Within ML-r2SCAN, AlGaIn6N8 in No. 121 (temperature: 300) is found to have a direction-averaged phonon thermal conductivity of the isotopically pure crystal at 300 K from the Boltzmann transport equation with r2SCAN of 54 W m⁻¹ K⁻¹.

Within ML-r2SCAN, BIn3O6 in No. 62 (at 300 K) is found to have a κ_lat without phonon-isotope scattering of 6.5 W m⁻¹ K⁻¹.